Neural-network predictions for real and hypothetical materials:

Ge/AlAs$_{0.8125}$P$_{0.1875}$ interface, coherently strained to (001)-oriented GaAs$_{0.9375}$Sb$_{0.0625}$ / ML-HSE06 + spin-orbit coupling (remark: this method failed a lab check) / CBM of AlAs$_{0.8125}$P$_{0.1875}$ relative to Ge: -0.07 eV
Bi2 Cl1 F7 Na2 (space group P$\bar{1}$, #2), Bi on the Na site (Bi$_{Na}$), at the allowed chemical potentials that minimize its formation energy / ML-r2SCAN with HSE06 band edges (remark: further charges may be stable) / energy of defect formation with the Fermi level at the gap centre: -0.04 eV